Estimated by a model fitted to DFT

formula, symmetry, case, functional, remark, result
monoclinic HfO2, P21/c, Al_Hf-Lu_Hf pair, surrogate HSE06, -, binding energy of the neutral pair 1.52 eV
α-Al2O3, -, Fe on the Al sublattice next to P on the Al sublattice, ML-predicted HSE06, shallow levels aren't counted, transition level above valence band (-5/-6) 7.95 eV
silicon, -, Co interstitial as a nearest neighbour of interstitial F, estimated HSE06, -, stabilization energy of the pair in Co_i(+1) + F_i(+1) → Co_i–F_i(+2) -0.14 eV
"Hf0.5Zr0.5O2 in hafnia's polar orthorhombic form, with Hf and Zr in alternate (001) planes", -, Ge on Zr's site next to La on Hf's site, surrogate HSE06, shallow levels aren't counted, transition level above valence band (-1/-3) 4.4 eV
m-ZrO2, -, complex of the C_Zr substitutional defect and Ti at a site normally held by Zr at nearest-neighbour separation, surrogate HSE06, shallow levels aren't counted, "+3/+2 level, VBM-referenced 0.39 eV"
wurtzite AlN, -, complex of the Al monovacancy and the As_N substitutional defect at nearest-neighbour separation, ML-HSE06, shallow levels aren't counted, transition level for +4/+3 relative to the VBM 0.33 eV
SiC, P63mc, "molybdenum hopping via vacancies, 4H, on C's site, paired with a vacancy of C, charge -2", ML-predicted r2SCAN, -, migration barrier 4.2 eV
rhombohedral LaAlO3, -, Y_Al-Cu_i pair, ML-HSE06, -, binding energy in the neutral charge state 0.31 eV